ML estimates for real and hypothetical materials (not simulated directly)

In in I4/mmm, dilute solid solution of aluminum; ML-r2SCAN; solution energy relative to the elemental solute: 0.55 eV
Cr in Im-3m, dilute Be solute; ML-r2SCAN; solution energy relative to the elemental solute: 0.32 eV
Ag in Fm-3m, dilute Zr solute; ML-r2SCAN; solution energy relative to the elemental solute: 0.39 eV
Mn in P4132, dilute Ag solute; ML-r2SCAN; solution energy relative to the elemental solute: 0.52 eV
Y in Im-3m, dilute Au solute; ML-r2SCAN; solution energy relative to the elemental solute: -1.23 eV
fcc Ni, dilute solid solution of gallium; ML-r2SCAN; solution energy relative to the elemental solute: -0.98 eV